Learned estimates of DFT results (not calculations):

We ran ML-HSE06 hybrid DFT on KLi5(PO4)2 (P21) and found that its predicted band gap is 7.32 eV. We ran ML-HSE06 hybrid DFT on NaMgBO3 (C2/c, No. 15) and found that its predicted band gap is 5.78 eV. We ran ML-HSE06 hybrid DFT on K9Li2In3S6O9 (P-1) and found that its predicted band gap is 3.29 eV. When Cd3SiGe2As4P2 (P-1, No. 2) is calculated with ML-DD-RSH-CAM, the predicted band gap is 1.18 eV. When Sr2YIrO6 (Fm-3m) is calculated with ML-HSE06 hybrid DFT, the predicted band gap is 0.59 eV. When KPb2InBr6 (P63, No. 173) is calculated with ML-HSE06 hybrid DFT, the predicted band gap is 3.28 eV. When Al5As3Te3 (Pmm2) is calculated with ML-GW (G0W0@HSE06), the predicted band gap is 1.76 eV. We ran ML-HSE06 hybrid DFT on CsTcSe2F (P21/m, No. 11) and found that its predicted band gap is 1.74 eV. When TlCuSc2SeS3 (P2/m) is calculated with ML-HSE06 hybrid DFT, the predicted band gap is 1.63 eV. When Cs6Rb2ZrCoSnO9 (Imm2, No. 44) is calculated with ML-HSE06 hybrid DFT, the predicted band gap is 3.07 eV. When LaBiS (P4/nmm) is calculated with ML-HSE06 hybrid DFT, the predicted band gap is 0.00 eV. When CsInReO4Br3 (P1, No. 1) is calculated with ML-HSE06 hybrid DFT, the predicted band gap is 3.58 eV.